Estimated by a model fitted to DFT

Within estimated HSE06, the nearest-neighbour configuration of Ta on the Zn sublattice and Si at a site normally held by Zn in zinc-blende ZnS is found to have a stabilization energy of the pair in Si_Zn(0) + Ta_Zn(+1) → Si_Zn–Ta_Zn(+1) of 0.42 eV.